Machine-learning estimates, not calculations

formula  symmetry  system  theory  result
polar orthorhombic HfO2  -  Sr-on-Hf substitution directly beside substitutional Al on the Hf site  ML-HSE06  pair binding energy for a Fermi level at the conduction band's bottom 0.11 eV
α-quartz SiO2  -  Ga on Si's site next to Se on O's site  surrogate HSE06  binding energy of the pair in charge state +3 4.37 eV
MgO  Fm-3m  Ga on O's site next to In on Mg's site  surrogate HSE06  binding energy associated with Ga_O(+3) + In_Mg(+1) → Ga_O–In_Mg(+4) -1.09 eV
beta-Ga2O3  C2/m  Sn_Ga substitution next to an extra, interstitial Fe atom  ML-HSE06  binding energy (positive if they attract) (Sn_Ga(+1) + Fe_i(+1) → Sn_Ga–Fe_i(+2)) -0.54 eV
β-Si3N4  -  complex of substitutional Ca on the Si sublattice and a La atom occupying a Si site  surrogate HSE06  binding energy (positive if they attract) (between neutral defects) 1.31 eV
HfZrO4  Pc  W_Hf substitutional defect with the K-on-Hf substitution as its nearest neighbour, an ordered alloy  ML-HSE06  E_B (neutral) 4.7 eV